Output of a DFT surrogate (not calculations)

We ran ML-DFT (r2SCAN) on Fe<sub>2</sub>Mn<sub>5</sub>Ti in I4/mmm and found that its plasma energy ħω_p is 3.08 eV.
We ran ML-DFT (r2SCAN) on Be<sub>3</sub>Ge in Pmmn and found that its plasma energy ħω_p is 6.64 eV.
When Ba<sub>8</sub>O<sub>2</sub>Pd in C2/m is calculated with ML-r²SCAN+rVV10, the plasma energy ħω_p is 1.39 eV.
When Ni14AlAs in P4/mmm is calculated with ML-DFT (r2SCAN), the plasma energy ħω_p is 3.66 eV.
We ran ML-DFT (r2SCAN) on CaCu2Ge2 in I4/mmm and found that its plasma energy ħω_p is 5.96 eV.
We ran ML-r²SCAN+rVV10, from the Fermi surface on Ag<sub>4</sub>Au<sub>4</sub>Ge in I4/mmm and found that its ⟨ω<sub>p</sub>⟩ is 6.34 eV.
We ran ML-DFT (r2SCAN) on Li<sub>2</sub>Rh<sub>5</sub> in P4/mbm and found that its plasma energy ħω_p is 5.63 eV.
When La<sub>3</sub>PdRh<sub>4</sub> in Pmma is calculated with ML-DFT (r2SCAN), the plasma energy ħω_p is 3.02 eV.
We ran ML-DFT (r2SCAN) on Ga<sub>3</sub>NiU<sub>2</sub>Zn<sub>4</sub> in P-4m2 and found that its plasma energy ħω_p is 2.76 eV.
When SrMg3Ge2 in Immm is calculated with ML-DFT (r2SCAN), the plasma energy ħω_p is 1.39 eV.
When CdIn<sub>3</sub>Ir<sub>2</sub>Y<sub>3</sub> in Pm is calculated with ML-DFT (r2SCAN), the plasma energy ħω_p is 3.56 eV.
We ran ML-DFT (r2SCAN) on La2Ni9Ga in Pmmm and found that its plasma energy ħω_p is 2.83 eV.
When CrOV in Imma is calculated with ML-DFT (r2SCAN), the plasma energy ħω_p is 3.09 eV.
When AuBa<sub>6</sub>Pt<sub>2</sub> in P-31m is calculated with ML-DFT (r2SCAN), the plasma energy ħω_p is 2.20 eV.
We ran ML-DFT (r2SCAN) on Sr2Al2Fe5Ni2Rh in C222 and found that its plasma energy ħω_p is 2.98 eV.
When YAu4Si2 in Cmmm is calculated with ML-DFT (r2SCAN), the plasma energy ħω_p is 5.83 eV.